Estimates, from a fitted model

Columns: ML-estimated bandgap [eV]; ML-estimated bulk modulus [GPa]; ML-estimated formation enthalpy [eV/atom]; ML-estimated highest Γ-point phonon frequency [cm^-1]; ML-estimated point of fusion [K]
Yb3Te1.23S1.77: 1.3, 58, -2.12, 219, 2015
Li3N3C2S: 5.1, 20.7, -0.53, 2161, 679
LuY3S6: 2.4, 76, -2.36, 347, 1831
Al2GeS3: 2.4, 36.4, -1.04, 464, 1217
CrGa0.9In0.1CuS3.5: 1.5, 84, -0.80, 399, 1311
Sn2In2SmSbSe8: 1.1, 38.3, -0.75, 232, 1072
RbHgSb0.25Ga0.75Se3 (P21/c): 2.0, 22.2, -0.76, 291, 916
IrFeSe4: 0.69, 110, -0.42, 289, 1341
Ba0.9Sr0.1Si7P12: 1.5, 52, -0.39, 563, 1383
SrTe3 (P-421m, No. 113): 0.76, 29.5, -0.95, 158, 1059
HgEuSiO4: 2.9, 96, -2.60, 894, 1441
K2CdB9Se9: 2.5, 20.9, -0.40, 1136, 976
Sb1.92Sn0.08S3: 1.6, 26.8, -0.29, 335, 817
In0.2Ga1.8O3: 4.6, 178, -2.21, 762, 1922
Ga5Sc3O12: 5.1, 191, -2.90, 776, 2039
Bi2SBr2O11: 3.9, 42.0, -0.67, 1027, 772